Approximate values from a learned model for known or invented materials (not simulated directly):

Ca2N on top of AlGaAs2 (001)
functional: ML-r²SCAN
interfacial energy γ: -0.61 J m⁻²

VTi2O6 (P42/mnm), (1 1 0) facet
functional: ML-r2SCAN+U+rVV10
ionization potential: 6.12 eV

amorphous Nb0.8Ga0.15Si0.05O2.33
functional: ML-r2SCAN+rVV10
remark: a learned potential made the glass
formation energy: -2.74 eV per atom

CoAu on amorphous Al2O3
functional: ML-r²SCAN
remark: a learned potential made the glass
unrelaxed work of adhesion: 0.64 J m⁻²

AlAs (110) [F-43m] deposited on Tl2O (0001) [R-3m]
functional: ML-r2SCAN+rVV10 with HSE06 band edges
hole barrier from AlAs into Tl2O: -0.40 eV

W2TaTi2C5 (P63/mmc)
functional: ML-r²SCAN
shear modulus G: 226 GPa

Sr2B10O17 (P-1)
functional: ML-HSE
high-frequency dielectric constant: 2.52

Pd3Cu13 (Amm2), (111) surface
functional: ML-r²SCAN
OOH adsorption energy using the regularized-restored SCAN (r²SCAN) functional: 3.39 eV